Surrogate-model predictions

When the Ga-Hf pair (Ga(O)–Hf(Si)) in sinoite (disilicon dinitride oxide) is calculated with ML-hybrid DFT (HSE06) (remark: shallow levels aren't counted), the transition level below conduction band (-1/-2) is 1.65 eV.
We ran estimated hybrid DFT (HSE06) on the vacancy-N pair (V(Al)–N(i)) in wurtzite aluminum nitride (P6_3mc) (remark: shallow levels aren't counted) and found that its transition level below conduction band (-2/-3) is 1.21 eV.
When the Be-P pair (Be(Si)–P(O)) in zirconium orthosilicate (ZrSiO4) (I4_1/amd) is calculated with ML-estimated hybrid DFT (HSE06) (remark: shallow levels aren't counted), the transition level below conduction band (+3/+1) is 4.11 eV.
We ran ML-estimated hybrid DFT (HSE06) on the Ga-H pair (Ga(B)–H(i)) in hexagonal boron nitride (remark: shallow levels aren't counted) and found that its transition level below conduction band (+1/-1) is 2.59 eV.
When the P-S pair (P(Hf)–S(O)) in hafnon (hafnium orthosilicate) is calculated with ML-predicted hybrid DFT (HSE06) (remark: shallow levels aren't counted), the transition level below conduction band (+3/+1) is 5.84 eV.
When B on Hf's site next to interstitial Fe in monoclinic HfO2 (P21/c) is calculated with estimated hybrid DFT (HSE06) (remark: shallow levels aren't counted), the transition level below conduction band (-2/-3) is 0.36 eV.
When the Be-Ni pair (Be(Si)–Ni(i)) in 4H-silicon carbide is calculated with surrogate hybrid DFT (HSE06) (remark: shallow levels aren't counted), the transition level below conduction band (0/-1) is 1.65 eV.
When the Pd-Ni pair (Pd(Si)–Ni(i)) in diamond cubic silicon (Fd-3m) is calculated with ML-estimated hybrid DFT (HSE06) (remark: shallow levels aren't counted), the transition level below conduction band (0/-1) is 0.31 eV.
When the Y-vacancy pair (Y(Zr)–V(Hf)) in ordered Hf0.5Zr0.5O2 (Pc) (ordered alloy phase) is calculated with surrogate hybrid DFT (HSE06) (remark: shallow levels aren't counted), the transition level below conduction band (-3/-5) is 3.41 eV.
We ran estimated hybrid DFT (HSE06) on the H interstitial adjacent to the vanadium interstitial in zinc-blende gallium(III) phosphide (F-43m) (remark: shallow levels aren't counted) and found that its transition level below conduction band (+1/0) is 1.3 eV.
When the K-Na pair (K(Mg)–Na(Mg)) in magnesia (MgO) (Fm-3m) is calculated with estimated hybrid DFT (HSE06) (remark: shallow levels aren't counted), the transition level below conduction band (0/-1) is 5.54 eV.
We ran surrogate hybrid DFT (HSE06) on the Be-Sb pair (Be(Zn)–Sb(Zn)) in zinc-blende ZnS (remark: shallow levels aren't counted) and found that its transition level below conduction band (0/-1) is 0.83 eV.
We ran ML-hybrid DFT (HSE06) on interstitial Cr next to interstitial Ni in wurtzite ZnO (P63mc) (remark: shallow levels aren't counted) and found that its transition level below conduction band (+3/+2) is 1.79 eV.
We ran ML-predicted hybrid DFT (HSE06) on interstitial Cu next to interstitial Ni in CaF2 (Fm-3m) (remark: shallow levels aren't counted) and found that its transition level below conduction band (+2/+1) is 4.81 eV.
We ran ML-hybrid DFT (HSE06) on the Na-F pair (Na(Ge)–F(i)) in rutile germania (remark: shallow levels aren't counted) and found that its transition level below conduction band (+2/+1) is 3.62 eV.
We ran ML-predicted hybrid DFT (HSE06) on the W-Y pair (W(Zr)–Y(Zr)) in monoclinic zirconium dioxide (P2_1/c) (remark: shallow levels aren't counted) and found that its transition level below conduction band (-1/-2) is 0.2 eV.